Estimated by a model fitted to DFT

compound	functional	work per unit area to separate the interface into two free surfaces [J m-2]
Pm-3n Cr3Si(111) on P63/mmc Hf(10-11)	estimated r2SCAN+rVV10	5
SiC(111)A (F-43m) with a trigonal Tm2O2S(0001) overlayer	estimated r2SCAN+rVV10	3.1